The numbers that follow are not calculations or measurements: all are machine-learned estimates of what the specified method would give. Some random noise has been added.

Property: bulk-to-interface segregation energy; system: a single nitrogen atom replacing Si at the boundary between Si (110) and a film of ScGa₃ (relaxed from COD 1523115) (remark: an idealized interface); ML-r2SCAN value: -3.0 eV.
In the ML-HSE06 description of a vacancy of O next to interstitial Li in rhombohedral LaAlO3 (R-3c), the E_bind (positive means attraction) for neutral pair from neutral constituents is 0.7 eV.
With ML-r2SCAN, the best-site segregation energy for platinum at an interstitial site at the boundary between Ge (001) and a film of Sb (arsenic type) (remark: an idealized interface) is -1.5 eV.
For interstitial scandium in the interfacial region of a-SiO₂/SiGe₃ (001) (remark: an idealized interface; a learned potential made the glass), we find the ML-r2SCAN minimum segregation energy (interface minus semiconductor interior, at the most favourable site) to be about -4.00 eV.
Applied to ε-TaN-structured TaN (101̄1) coated with Sb (0001), with a sheet density of 1.4e15 sulfur atoms per cm² at the boundary (remark: not checked against measurements), ML-r2SCAN gives the relaxed separation work as 0.2 J m-2.
Here the segregation energy (energy change on moving the dopant from inside the semiconductor to its most stable interface site) for nitrogen substituting for Si at the junction of Zn and SiGe (110) (remark: an idealized interface) is given by ML-r2SCAN as -1.5 eV.
Here the binding energy (positive if they attract) (between neutral defects) for C on Sb's site next to Cl on Sb's site in zinc-blende GaSb (F-43m) is given by ML-HSE06 as 1.2 eV.
For Br on As's site next to interstitial Zn in B3 AlAs, the ML-HSE06 association energy for neutral defects (> 0 is attractive) is 0.4 eV.
[ML-r²SCAN+rVV10] The interfacial work of separation for an overlayer of Rh (001) on Sc₂O₃ (110) with 8.8e14 atoms/cm² of boron at the buried interface (remark: this method failed a lab check: a work of adhesion's change between two substrates) is about 2.0 J m-2.
The table lists the ML-r2SCAN relaxed work of adhesion for Re (0001) in contact with WO₃ (010) across an interface containing aluminum at a coverage of 0.59 ML (remark: not checked against measurements) as 1.8 J m-2.
The segregation energy per dopant atom that ML-r2SCAN assigns to the selenium-on-Si substitution at an interface site in the a-Dy₂O₃/SiGe (001) stack (remark: an idealized interface; a learned potential made the glass) is -1.10 eV.
